# Output of a DFT surrogate for known or invented materials (not calculations)

We ran ML-r²SCAN with HSE06 band edges on a K-on-Fe antisite defect (K_Fe) in tetragonal C14H24FeKN8 [I4/m] (remark: further charges may be stable) and found that its E(+/0) - E_VBM is 1.09 eV. When Sn incorporated on the Al sublattice (Sn_Al) in cubic Al3GaN4 [P-43m] is calculated with ML-DD-RSH-CAM (remark: further charges may be stable), the E(+/0) - E_VBM is 5.09 eV. When Ag on Cs's site in Cs2LiCl3 [Pnma] is calculated with ML-DFT-HSE06 (remark: further charges may be stable), the E(+/0) - E_VBM is 1.19 eV. When N on Zn's site in ZnGeN2 [Pna21] is calculated with ML-DFT-HSE06 (remark: further charges may be stable), the E(+/0) - E_VBM is 1.69 eV. We ran ML-DFT-HSE06 on Eu on Y's site in YAgTe2 [P-421m] (remark: further charges may be stable) and found that its E(+/0) - E_VBM is 0.01 eV. When F on S's site in Sc2S3 [Fddd] is calculated with ML-DFT-HSE06 (remark: further charges may be stable), the E(+/0) - E_VBM is 2.00 eV. We ran ML-r²SCAN+rVV10 with HSE06 band edges on In incorporated on the Cd sublattice (In_Cd) in cubic Cd8Te7Se [F-43m] (remark: further charges may be stable) and found that its E(+/0) - E_VBM is 1.40 eV. We ran ML-r²SCAN with HSE06 band edges on N incorporated on the O sublattice (N_O) in tetragonal TiHf3O8 [I-42m] (remark: further charges may be stable) and found that its E(+/0) - E_VBM is 1.87 eV.